Estimates, from a fitted model

Columns: ML-estimated lattice thermal conductivity κ_L [W/m·K]; ML-estimated rigidity [GPa]
F9K3Tl2: 1.00 14.1
Er2ZnSe2S2: 3.59 28.0
Si2SnSe4S: 1.26 13.2
Sn0.7Ge0.3BiTe3: 0.432 17.8
Ca1.92Eu0.08CdAs2: 1.13 30.1
CaScCuH3: 7.9 46.5
Cu0.01Bi2Te2.9Mo0.1: 0.75 18.6
LiCrSe2: 2.03 32.9
K5CuSb2: 0.68 8.4
RuSi0.82Al0.18: 8.8 123
Tb3GeSbTe7: 0.66 24.4
CaCo2Sb2: 3.74 36.5
Mg3Bi1.97Te0.03: 0.75 13.5
K6TlSb4: 0.422 8.6
Ge0.1Te0.2Pb0.8Se0.9: 0.468 16.8
Pb0.79Ba0.21S: 1.01 25.7
ScRuGe0.98Si0.02: 7.5 85
Mg0.7Tl1.3Eu: 1.85 19.6
Tb0.9Mg0.1Ni0.74Bi1.9: 1.24 29.2
K0.768Na0.032Fe1.6O2: 3.71 31.6
TeAs2: 1.59 25.1
Ca5Ga2P6: 2.47 36.4
Ta0.81RhGe0.1Si0.9: 10.3 116
Li6Ca3As3Sb: 2.14 35.4
FeSi3: 8.7 106
TeOsAs2: 4.34 49.5
LiPCo: 7.2 49.3
GeV3SbTe7: 0.90 25.8
Bi3Os: 1.74 27.0
Ti2TeN [Im-3]: 10.7 65
La2Li: 2.20 11.2
Rb0.18Hf0.8Al0.2Te2: 0.81 14.5